Machine-learning estimates, not calculations

[surrogate HSE06] Hf0.5Zr0.5O2 in hafnia's polar orthorhombic form, with Hf and Zr in alternate (001) planes, one Ag atom in place of a host Zr atom immediately neighbouring Fe at a site normally held by Hf (remark: shallow levels aren't counted): thermodynamic charge transition level (+2/+1) from the valence band = 0.35 eV
[estimated HSE06] alpha-quartz GeO2 in P3121, S substituting for O next to the Cu interstitial (remark: shallow levels aren't counted): transition level above valence band (+2/+1) = 1.13 eV